Estimates from a network trained on simulations for possibly hypothetical materials (not calculations):

We ran ML-DFT-r2SCAN on Ga4 La1 [Imma, No. 74] and found that its localized surface plasmon resonance quality factor −ε1/ε2 at 633 nm is 0.58.
When Mg2 Se1 Te1 [P3m1, No. 156] is calculated with ML-r²SCAN+rVV10 and r²SCAN, the dimensionless Fröhlich coupling strength for electrons is 0.66.
We ran ML-r²SCAN+SOC on O8 Rb4 Sc1 Y3 [P321, No. 150] and found that its valence-band spin-splitting constant is 0.0592 eV Å.
When Cr2 Ga1 O6 Sn1 [P1, No. 1] is calculated with ML-r²SCAN+U shifted to the HSE06 gap, the Δn(λ → ∞) is 0.061.
When Li3 Mo1 O4 [P-1, No. 2] is calculated with ML-r²SCAN shifted to the HSE06 gap, the Δn(λ → ∞) is 0.246.
We ran ML-DFT-r2SCAN on Ag1 Si3 Y2 [Fddd, No. 70] and found that its g(EF) is 0.258 per eV per atom.
When Ge1 I3 K3 O20 Ti3 [P312, No. 149] is calculated with ML-DFT-HSE06, the estimated SOC-corrected minimum direct gap is 3.86 eV.
We ran ML-r²SCAN+rVV10 shifted to the HSE06 gap on Ag1 Se3 Sr1 Y1 [Pnma, No. 62] and found that its E_onset (direct absorption, α = 10/μm) is 3.36 eV.
We ran ML-r²SCAN+U+rVV10 on Cl8 Cr1 Cs1 Ge2 [P-3, No. 147] and found that its electron eff. mass (ab plane) is 5.2 m₀.
When LaYO3 (lanthanum yttrium oxide) [C2/m, No. 12] is calculated with ML-r²SCAN shifted to the HSE06 gap, the n at 589 nm is 1.98.
When Mg2 Mn1 Pd3 [Cmcm, No. 63] is calculated with ML-DFT-r2SCAN, the localized surface plasmon resonance quality factor −ε1/ε2 at 633 nm is 0.56.
We ran ML-r²SCAN shifted to the HSE06 gap on Bi3 Br2 In3 O12 [P-62m, No. 189] and found that its E_onset (direct absorption, α = 10/μm) is 3.56 eV.
When Sr2Ag2SbP [P-6m2] is calculated with ML-r²SCAN+rVV10, the electron eff. mass (ab plane) is 0.158 m₀.
When Ga2 Hf1 Nb1 Sr1 [I-4m2, No. 119] is calculated with ML-DFT-r2SCAN, the reflectance dip wavelength is 544 nm.
When Ba6 C3 Cr3 N6 Ni2 [Cm, No. 8] is calculated with ML-DFT-r2SCAN, the speed of sound (longitudinal) is 4.45 km s⁻¹.
We ran ML-DFT-r2SCAN on Ti2Ir4BeZn [R-3m] and found that its L* is 76.9.